Estimates for ideal, clean interfaces

Calculations on cubic NbN(100) deposited on hexagonal Hf(0001) with ML-estimated r²SCAN+rVV10 yield a work of separation of 3.8 J/m².
Calculations on Fm-3m K2Pt(111) on P63mc CdBr2(0001) with ML-estimated r²SCAN+rVV10 yield a work of separation of 0.23 J/m².
Calculations on orthorhombic Cu3Ge(001) deposited on hexagonal Ru(10-11) with ML-estimated r²SCAN+rVV10 yield a work of separation of 3.68 J/m².
Calculations on Cmc21 BaMgF4(010) on F-43m ErAuSn(110) with ML-estimated r²SCAN+rVV10 yield a work of separation of 0.83 J/m².
Calculations on cubic Al(100) deposited on tetragonal BaO2(001) with ML-estimated r²SCAN+rVV10 (remark: this method failed a lab check: work of separation) yield a work of separation of 2.53 J/m².
Calculations on orthorhombic ZrSi(010) deposited on hexagonal Zr(10-10) with ML-estimated r²SCAN+rVV10 yield a work of separation of 3.55 J/m².
Calculations on cubic NdCd(110) deposited on orthorhombic Rb2Se3(010) with ML-estimated r²SCAN+rVV10 (remark: this method failed a lab check: work of separation) yield a work of separation of 1.31 J/m².
With ML-estimated r²SCAN+rVV10, we obtain for tetragonal YSi2(103) deposited on tetragonal FePt(100) a work of separation of 3.46 J/m².
With ML-estimated r²SCAN+rVV10, we obtain for the interface between La(111) and Ti-terminated Ti3SiC2(0001) (remark: this method has passed no lab check, and failed one on pairs that react) a work of separation of 2.63 J/m².
Calculations on cubic Ir(111) deposited on hexagonal PdTe(0001) with ML-estimated r²SCAN+rVV10 yield a work of separation of 3.02 J/m².
With ML-estimated r²SCAN+rVV10, we obtain for hexagonal LaCu2(0001) deposited on orthorhombic SiS2(100) (remark: this method failed a lab check: work of separation) a work of separation of 1.32 J/m².
With ML-estimated r²SCAN+rVV10, we obtain for hexagonal K3Sb(0001) deposited on hexagonal AlN(0001)A a work of separation of 1.1 J/m².
With ML-estimated r²SCAN+rVV10, we obtain for tetragonal BaTiO3(100) deposited on cubic ZnGa2O4(100) a work of separation of 2.02 J/m².
With ML-estimated r²SCAN+rVV10, we obtain for hexagonal LiPd(0001) deposited on hexagonal MoSe2(0001) (remark: this method failed a lab check: work of separation) a work of separation of 1.4 J/m².
Calculations on trigonal PtSe2(0001) deposited on hexagonal Sc5Ge3(0001) with ML-estimated r²SCAN+rVV10 yield a work of separation of 2.27 J/m².
With ML-estimated r²SCAN+rVV10, we obtain for Cmcm CsCuO(100) on I-42d SiO2(001) a work of separation of 2.41 J/m².
With ML-estimated r²SCAN+rVV10, we obtain for cubic ScAl3(111) deposited on cubic Co2MnGa(110) a work of separation of 3.49 J/m².
Calculations on cubic PbS(100) deposited on trigonal MgI2(0001) with ML-estimated r²SCAN+rVV10 yield a work of separation of 0.23 J/m².
With ML-estimated r²SCAN+rVV10, we obtain for hexagonal TaSi2(10-10) deposited on cubic Ba2MgWO6(110) (remark: this method failed a lab check: work of separation) a work of separation of 1.94 J/m².
Calculations on Pnma Ru4Si3(001) on Fm-3m Ir(110) with ML-estimated r²SCAN+rVV10 yield a work of separation of 5.96 J/m².
Calculations on cubic Au(111) deposited on hexagonal ThNi2(10-11) with ML-estimated r²SCAN+rVV10 yield a work of separation of 2.96 J/m².
With ML-estimated r²SCAN+rVV10, we obtain for the interface between Ti(0001) and YF3(010) (remark: this method failed a lab check: a work of adhesion's change between two substrates) a work of separation of 0.93 J/m².
Calculations on cubic V3Si(100) deposited on cubic K3OI(100) with ML-estimated r²SCAN+rVV10 (remark: this method failed a lab check: work of separation) yield a work of separation of 1.98 J/m².
With ML-estimated r²SCAN+rVV10, we obtain for R-3m Bi(01-12) on R-3m KErTe2(10-14) (remark: this method failed a lab check: work of separation) a work of separation of 0.49 J/m².
With ML-estimated r²SCAN+rVV10, we obtain for rhombohedral Pd20Te7(11-20) deposited on tetragonal Ta5Si3(211) a work of separation of 3.82 J/m².
With ML-estimated r²SCAN+rVV10, we obtain for Pm-3m ScPd3(110) on Pm-3m ZrRh3(110) a work of separation of 4.89 J/m².
With ML-estimated r²SCAN+rVV10, we obtain for tetragonal NbGa3(001) deposited on cubic HoHg(100) a work of separation of 3.01 J/m².
With ML-estimated r²SCAN+rVV10, we obtain for P63/mcm Y5Ge3(0001) on Fd-3m C(111) (remark: this method failed a lab check: work of separation) a work of separation of 3.98 J/m².
Calculations on orthorhombic Nb5B6(010) deposited on cubic KBr(100) with ML-estimated r²SCAN+rVV10 (remark: this method failed a lab check: work of separation) yield a work of separation of 0.52 J/m².
With ML-estimated r²SCAN+rVV10, we obtain for tetragonal NbIr(100) deposited on monoclinic Y2Si2O7(110) (remark: this method failed a lab check: work of separation) a work of separation of 1.76 J/m².
Calculations on P63/mmc PtSn(10-10) on R-3c AlF3(10-14) with ML-estimated r²SCAN+rVV10 (remark: this method failed a lab check: work of separation) yield a work of separation of 0.43 J/m².
With ML-estimated r²SCAN+rVV10, we obtain for orthorhombic Pd3Te2(021) deposited on tetragonal LaCuOS(001) (remark: this method failed a lab check: work of separation) a work of separation of 1.34 J/m².